Surrogate-model predictions

## zincite (zinc oxide), pair made of a Sc atom occupying a Zn lattice site and a Re atom occupying a Zn lattice site
ML-HSE results
pair binding energy ((Re<sub>Zn</sub>-Sc<sub>Zn</sub>)<sup>4+</sup> formed from Re<sub>Zn</sub><sup>3+</sup> + Sc<sub>Zn</sub><sup>+</sup>, isolated defects minus complex): -1.36 eV

## ordered zinc-blende Si<sub>0.5</sub>Ge<sub>0.5</sub>, interstitial Ta (Ta<sub>i</sub>) diffusion, 1- charge state
ML-r²SCAN results
migration barrier: 1.96 eV

## 4H-silicon carbide, pair made of a Si-on-C antisite and a F atom occupying a Si lattice site
surrogate HSE results
remark: shallow levels aren't counted
(-/2-) defect level above the top of the valence band: 3.03 eV

## CuAu-type In<sub>0.5</sub>Ga<sub>0.5</sub>As, pair made of an O atom occupying an As lattice site and a C atom occupying an As lattice site, ordered alloy
ML-predicted HSE results
pair binding energy ((C<sub>As</sub>-O<sub>As</sub>)<sup>0</sup> formed from C<sub>As</sub><sup>-</sup> + O<sub>As</sub><sup>+</sup>, isolated defects minus complex): 0.31 eV

## monoclinic ZrO2 (P21/c), B on Zr's site next to a vacancy of O
ML-predicted HSE results
remark: shallow levels aren't counted
(2+/+) defect level above the top of the valence band: 0.76 eV

## cubic Y2O3 (Ia-3), Ca on Y's site next to Ta on Y's site
ML-HSE results
pair binding energy ((Ca<sub>Y</sub>-Ta<sub>Y</sub>)<sup>2+</sup> formed from Ca<sub>Y</sub><sup>0</sup> + Ta<sub>Y</sub><sup>2+</sup>, isolated defects minus complex): 0.31 eV

## rhombohedral lanthanum aluminate (R-3c), pair made of a H interstitial defect and a Zn atom occupying an Al lattice site
surrogate HSE results
pair binding energy ((Zn<sub>Al</sub>-H<sub>i</sub>)<sup>+</sup> formed from Zn<sub>Al</sub><sup>0</sup> + H<sub>i</sub><sup>+</sup>, isolated defects minus complex): 0.38 eV

## cubic scandium oxide (Ia-3), pair made of a N interstitial defect and a Zn atom occupying a Sc lattice site
ML-estimated HSE results
pair binding energy ((Zn<sub>Sc</sub>-N<sub>i</sub>)<sup>3+</sup> formed from Zn<sub>Sc</sub><sup>+</sup> + N<sub>i</sub><sup>2+</sup>, isolated defects minus complex): 1.19 eV

## alpha-quartz SiO2 (P3221), B on Si's site next to Hf on Si's site
ML-HSE results
pair binding energy ((B<sub>Si</sub>-Hf<sub>Si</sub>)<sup>-</sup> formed from B<sub>Si</sub><sup>-</sup> + Hf<sub>Si</sub><sup>0</sup>, isolated defects minus complex): 0.31 eV

## monoclinic hafnium oxide, pair made of a Na interstitial defect and a Cu interstitial defect
ML-HSE results
pair binding energy ((Cu<sub>i</sub>-Na<sub>i</sub>)<sup>0</sup> formed from Cu<sub>i</sub><sup>-</sup> + Na<sub>i</sub><sup>+</sup>, isolated defects minus complex): 0.63 eV

## rutile TiO2 (P42/mnm), C on O's site next to K on Ti's site
estimated HSE results
pair binding energy (neutral defects, isolated defects minus complex): 6.03 eV

## wurtzite gallium nitride (P6<sub>3</sub>mc), pair made of a Be interstitial defect and a Nb atom occupying a Ga lattice site
ML-estimated HSE results
remark: shallow levels aren't counted
(3+/2+) defect level above the top of the valence band: 1.41 eV